Machine-learning estimates, not calculations

When the (Zr_Si + Be_i) complex in α-quartz silicon(IV) oxide (space group P3221) is calculated with surrogate HSE06, the binding energy (positive if they attract) (Zr_Si(-1) + Be_i(0) → Zr_Si–Be_i(-1)) is 0.63 eV.